Machine-learning estimates, not calculations

## monoclinic HfO2, In-on-Hf substitution directly beside the O_i defect
estimated HSE06 results
remark: shallow levels aren't counted
+1/0 ionization level above the VBM: 1.25 eV

## α-quartz SiO2, complex of one Lu atom in place of a host Si atom and substitutional Ga on the Si site at nearest-neighbour separation
surrogate HSE06 results
remark: shallow levels aren't counted
transition level above valence band (-1/-2): 3.62 eV

## 2H-AlN, Fe_Al-Na_i pair
surrogate HSE06 results
remark: shallow levels aren't counted
0/-1 level, VBM-referenced: 5.53 eV

## zinc-blende GaAs, substitutional Ti on the Ga site as a nearest neighbour of substitutional C on the Ga site
surrogate HSE06 results
remark: shallow levels aren't counted
E(+1/0) − E_VBM: 1.06 eV